Machine-learning estimates for known or invented materials (not first-principles results):

Sn(101)–monolayer ZrNCl interface
functional: ML-r2SCAN+rVV10
unrelaxed work of separation W_sep: 0.26 J m-2

HfN(100)–monolayer PtS2 interface
functional: ML-r2SCAN+rVV10
unrelaxed work of separation W_sep: 2.63 J m-2

Zn(10-10)–monolayer GeSe interface
functional: ML-r2SCAN+rVV10
unrelaxed work of separation W_sep: 0.56 J m-2

Ir(100)–monolayer BiOBr interface
functional: ML-r2SCAN+rVV10
unrelaxed work of separation W_sep: 0.71 J m-2

monolayer HfSe2 on Ru(0001)
functional: ML-r2SCAN+rVV10
unrelaxed work of separation W_sep: 1.37 J m-2

IrTe2–monolayer MoSi2N4 interface
functional: ML-r2SCAN+rVV10
unrelaxed work of separation W_sep: 0.29 J m-2

PtTe2–monolayer GaSe interface
functional: ML-r2SCAN+rVV10
unrelaxed work of separation W_sep: 0.24 J m-2

monolayer WSSe (Se side down) on VN(100)
functional: ML-r2SCAN+rVV10
unrelaxed work of separation W_sep: 0.51 J m-2

VTe2–monolayer BiOCl interface
functional: ML-r2SCAN+rVV10
unrelaxed work of separation W_sep: 0.22 J m-2

NbN(100)–monolayer PdS2 interface
functional: ML-r2SCAN+rVV10
unrelaxed work of separation W_sep: 2.51 J m-2

monolayer MoS2 on PtTe2
functional: ML-r2SCAN+rVV10
unrelaxed work of separation W_sep: 0.28 J m-2

In(101)–monolayer PbI2 interface
functional: ML-r2SCAN+rVV10
unrelaxed work of separation W_sep: 0.26 J m-2

NiAl(110)–monolayer α-In2Se3 (octahedral In down) interface
functional: ML-r2SCAN+rVV10
unrelaxed work of separation W_sep: 2.31 J m-2

Tl(10-10)–monolayer MoSSe (S side down) interface
functional: ML-r2SCAN+rVV10
unrelaxed work of separation W_sep: 0.47 J m-2

In(001)–monolayer Bi2Te3 interface
functional: ML-r2SCAN+rVV10
unrelaxed work of separation W_sep: 0.42 J m-2

Os(10-10)–monolayer HfSe2 interface
functional: ML-r2SCAN+rVV10
unrelaxed work of separation W_sep: 1.38 J m-2

monolayer BiOBr on Os(10-10)
functional: ML-r2SCAN+rVV10
unrelaxed work of separation W_sep: 0.64 J m-2

WSi2(110)–monolayer SnS2 interface
functional: ML-r2SCAN+rVV10
unrelaxed work of separation W_sep: 3.17 J m-2

Nb2CS2–monolayer BiOBr interface
functional: ML-r2SCAN+rVV10
unrelaxed work of separation W_sep: 0.25 J m-2

monolayer WSSe (Se side down) on PtTe
functional: ML-r2SCAN+rVV10
unrelaxed work of separation W_sep: 0.33 J m-2

monolayer SnO on Y(0001)
functional: ML-r2SCAN+rVV10
unrelaxed work of separation W_sep: 1.35 J m-2

Fe(110)–monolayer phosphorene interface
functional: ML-r2SCAN+rVV10
unrelaxed work of separation W_sep: 3.87 J m-2

monolayer GaSe on Au(100)
functional: ML-r2SCAN+rVV10
unrelaxed work of separation W_sep: 0.55 J m-2

Td-WTe2–monolayer MoSi2N4 interface
functional: ML-r2SCAN+rVV10
unrelaxed work of separation W_sep: 0.26 J m-2